Surrogate-model predictions

With estimated r²SCAN+rVV10, we obtain for a tetragonal InBi(001)/cubic antiperovskite K₃OI(100) junction (remark: this method failed a lab check: work of separation) a work of separation of 0.68 J/m².
With estimated r²SCAN+rVV10, we obtain for a rhombohedral InF₃(101̄4)/hexagonal GaN(112̄0) junction a work of separation of 2.03 J/m².
Calculations on Fm-3m Cs2SnCl6(111) on R-3m YOF(0001) with estimated r²SCAN+rVV10 yield a work of separation of 0.31 J/m².
With estimated r²SCAN+rVV10, we obtain for an orthorhombic perovskite LaCrO₃(001)/α-CaF₂(110) junction a work of separation of 1.13 J/m².
Calculations on a trigonal CaI₂(0001)/cubic BaO(100) junction with estimated r²SCAN+rVV10 yield a work of separation of 0.21 J/m².
Calculations on a hexagonal LiO(0001)/hexagonal ZnO(0001)B junction with estimated r²SCAN+rVV10 yield a work of separation of 1.73 J/m².
Calculations on CuPd(110) bonded to orthorhombic perovskite-type CaZrO₃(001) with estimated r²SCAN+rVV10 (remark: this method failed a lab check: a work of adhesion's change between two substrates) yield a work of separation of 1.24 J/m².
Calculations on a tetragonal V₈N(110)/L12-ordered CuAu₃(110) junction with estimated r²SCAN+rVV10 yield a work of separation of 4.43 J/m².
Calculations on Ca(001) bonded to FeB-type TiB(210) with estimated r²SCAN+rVV10 (remark: this method has passed no lab check, and failed one on pairs that react) yield a work of separation of 2.04 J/m².
Calculations on P63/mmc PtSn(10-11) on I-42d ZnSnP2(110) with estimated r²SCAN+rVV10 (remark: this method failed a lab check: work of separation) yield a work of separation of 1.65 J/m².
With estimated r²SCAN+rVV10, we obtain for a cubic PrB₆(111)/CaCu5-type ThIr₅(0001) junction a work of separation of 3.85 J/m².
Calculations on P42/nmc Nb4O5(101) on R-3m KErS2(0001) with estimated r²SCAN+rVV10 (remark: this method failed a lab check: work of separation) yield a work of separation of 0.86 J/m².
With estimated r²SCAN+rVV10, we obtain for a cubic MgPd(110)/tetragonal Si₃Ge(210) [diamond structure (310)] junction (remark: this method failed a lab check: work of separation) a work of separation of 2.24 J/m².
Calculations on a cubic SrHg(111)/tetragonal CuAlSe₂(103) junction with estimated r²SCAN+rVV10 (remark: this method failed a lab check: work of separation) yield a work of separation of 1.58 J/m².
Calculations on Pnma IrSi(101) on Im-3m V(110) with estimated r²SCAN+rVV10 yield a work of separation of 4.87 J/m².
With estimated r²SCAN+rVV10, we obtain for a tetragonal Mo₅Ge₃(110)/cubic CsCl(110) junction (remark: this method failed a lab check: work of separation) a work of separation of 0.54 J/m².
With estimated r²SCAN+rVV10, we obtain for a rhombohedral PtTe(0001)/ζ-Fe2N-type W₂C(111) junction a work of separation of 1.99 J/m².
Calculations on P-62m Pt2Ge(10-11) on P63/mmc Ti(0001) with estimated r²SCAN+rVV10 yield a work of separation of 4.78 J/m².
Calculations on Pnnm Pd2B(010) on P4/mmm PdHg(110) with estimated r²SCAN+rVV10 yield a work of separation of 2.26 J/m².
With estimated r²SCAN+rVV10, we obtain for a cubic MgSe(100)/zircon-type HfSiO₄(101) junction a work of separation of 1.04 J/m².
Calculations on a tetragonal NbTe₄(100)/cubic BaZrO₃(100) junction with estimated r²SCAN+rVV10 (remark: this method failed a lab check: work of separation) yield a work of separation of 0.48 J/m².
Calculations on a cubic Co₂MnGa(100)/SiC(100) [F4̄3m] junction with estimated r²SCAN+rVV10 (remark: this method failed a lab check: work of separation) yield a work of separation of 5.26 J/m².
With estimated r²SCAN+rVV10, we obtain for Cmmm Ta5B6(010) on P42/mnm MgH2(110) (remark: this method failed a lab check: work of separation) a work of separation of 1.79 J/m².
Calculations on a cubic Cu₃Au(110)/antifluorite K₂S(111) junction with estimated r²SCAN+rVV10 (remark: this method failed a lab check: work of separation) yield a work of separation of 0.73 J/m².
Calculations on P42/mnm Ti2N(111) on P4/mmm FePt(101) with estimated r²SCAN+rVV10 yield a work of separation of 4.16 J/m².
With estimated r²SCAN+rVV10, we obtain for a γ-Ni(111)/orthorhombic V₃B₄(001) junction a work of separation of 4.97 J/m².
Calculations on Pnma Cd2GeAs4(001) on Pca21 HfO2(100) with estimated r²SCAN+rVV10 yield a work of separation of 0.65 J/m².
Calculations on an orthorhombic ScAlN₂(100) [wurtzite (11-20)]/orthorhombic FeP₂(001) junction with estimated r²SCAN+rVV10 yield a work of separation of 2.73 J/m².
With estimated r²SCAN+rVV10, we obtain for an orthorhombic TiSi(001)/hexagonal Ho(0001) junction a work of separation of 3.13 J/m².
Calculations on a rhombohedral PtTe(0001)/bct In(001) junction with estimated r²SCAN+rVV10 yield a work of separation of 0.72 J/m².
Calculations on an ε-Ni₃N(0001)/FeB-type ZrGe(001) junction with estimated r²SCAN+rVV10 yield a work of separation of 3.43 J/m².
Calculations on an orthorhombic PtSi(011)/orthorhombic Ca₂SnO₄(010) junction with estimated r²SCAN+rVV10 (remark: this method failed a lab check: work of separation) yield a work of separation of 2.14 J/m².